Neural-network predictions for materials that may not exist.

compound; symmetry; method; remark; result
Mo6C16Ge7; Fm-3m; ML-r2SCAN meta-GGA; -; predicted VBM–CBM gap 0.00 eV
ScVWMo; C2/m; ML-r2SCAN meta-GGA; -; predicted VBM–CBM gap 0.00 eV
Sr6FePtAu2; R3; ML-r2SCAN meta-GGA; -; K_0 28.7 GPa
Cr(110) on MgTiO3(0001) (ilmenite structure); -; ML-r2SCAN+rVV10; this method failed a lab check; interfacial work of separation 1.31 J/m2